Machine-learning estimates, not calculations

| crystal | theory | remark | result |
|---|---|---|---|
| Zr5Te4 (100) grown on LaRh2 (110) | ML-estimated r2SCAN+rVV10 | - | interface separation energy 1.92 J/m2 |
| R-3m PtCoO2(0001) on P63mc BeO(0001)B | ML-estimated r2SCAN+rVV10 | this method failed a lab check: work of separation | interface separation energy 3.08 J/m2 |
| Nb6C5 (11-1) grown on NiAs (10-11) | ML-estimated r2SCAN+rVV10 | - | interface separation energy 3.25 J/m2 |
| KLaTe2 (10-11) grown on cubic C (111) | ML-estimated r2SCAN+rVV10 | - | interface separation energy 1.82 J/m2 |
| Pd2Si (0001) grown on Si2N2O (100) | ML-estimated r2SCAN+rVV10 | this method failed a lab check: work of separation | interface separation energy 2.43 J/m2 |
| Pbam PbZrO3(001) on Fm-3m SnF3(100) | ML-estimated r2SCAN+rVV10 | - | interface separation energy 0.99 J/m2 |
| Cmcm HfTe5(010) on I4/mmm Th2N2Te(101) | ML-estimated r2SCAN+rVV10 | this method failed a lab check: work of separation | interface separation energy 0.52 J/m2 |
| Pnnm NiSb2(010) on Pnma Ni3B(001) | ML-estimated r2SCAN+rVV10 | - | interface separation energy 2.93 J/m2 |
| Fm-3m Cu(100) on R-3m RbLaSe2(11-20) | ML-estimated r2SCAN+rVV10 | this method failed a lab check: work of separation | interface separation energy 1.05 J/m2 |
| AlB2-type YSi2 (10-11) grown on PrMg (110) | ML-estimated r2SCAN+rVV10 | - | interface separation energy 1.98 J/m2 |
| Pm-3m BaMoO3(100) on Pnma SrNbO3(010) | ML-estimated r2SCAN+rVV10 | - | interface separation energy 3.21 J/m2 |
| ThTe (100) grown on InGaSb2 (001) [zincblende (100)] | ML-estimated r2SCAN+rVV10 | this method failed a lab check: work of separation | interface separation energy 2.51 J/m2 |
| Fm-3m VN(100) on Fm-3m Fe3Al(111) | ML-estimated r2SCAN+rVV10 | - | interface separation energy 3.02 J/m2 |
| hexagonal Co (0001) grown on Pd2Si (0001) | ML-estimated r2SCAN+rVV10 | - | interface separation energy 3.6 J/m2 |
| YH2 (111) grown on ZnO (0001)A | ML-estimated r2SCAN+rVV10 | this method failed a lab check: work of separation | interface separation energy 2.96 J/m2 |
| LaRu2 (110) grown on Ca3WO6 (010) | ML-estimated r2SCAN+rVV10 | this method failed a lab check: work of separation | interface separation energy 2.18 J/m2 |
| InS (100) grown on BiOBr (001) | ML-estimated r2SCAN+rVV10 | - | interface separation energy 0.19 J/m2 |
| HgIn (01-12) grown on Tl2PtCl6 (100) | ML-estimated r2SCAN+rVV10 | this method failed a lab check: work of separation | interface separation energy 0.4 J/m2 |
| Sc2O2S (0001) grown on CaCrO4 (110) | ML-estimated r2SCAN+rVV10 | - | interface separation energy 0.78 J/m2 |
| Zr3Te (100) grown on Ta2C (0001) | ML-estimated r2SCAN+rVV10 | - | interface separation energy 3.33 J/m2 |
| Re (0001) on TaSi2 (0001) | ML-estimated r2SCAN+rVV10 | this method has passed no lab check, and failed one on pairs that react | work of interfacial separation per unit area 4.68 J/m2 |
| NdB6 (111) grown on Ac (110) | ML-estimated r2SCAN+rVV10 | - | interface separation energy 1.61 J/m2 |
| Cs2PtCl6 (110) grown on BaAgSb (10-10) | ML-estimated r2SCAN+rVV10 | - | interface separation energy 0.95 J/m2 |
| MgPd (111) grown on Pd2B (010) | ML-estimated r2SCAN+rVV10 | - | interface separation energy 3.01 J/m2 |